Estimates from a network trained on simulations for real and hypothetical materials (not first-principles results):

[ML-r²SCAN] Cs₄Ag₃Co (Pmm2): elastic stiffness constant C11 = 18 GPa
[ML-HSE06 + SOC] Al0.0625Ga0.9375As0.6875P0.3125/GaP on InAs0.0625P0.9375(001): estimated energy gap of GaP = 0.74 eV